Approximate values from a learned model for materials that may not exist (not first-principles results):

ML-r2SCAN with HSE06 band edges run on AuSn–ZnS(001) interface (remark: this method failed a lab check) finished: electron injection barrier = 1.55 eV
an ML model of a dielectric-dependent hybrid+SOC run on β-(In0.25Ga0.75)2O3/β-Ga2O3 heterostructure, (001) orientation, at the in-plane lattice constant of β-Ga2O3 (remark: this method failed a lab check) finished: valence band discontinuity ΔEv (positive if higher in β-In0.5Ga1.5O3) = 0.11 eV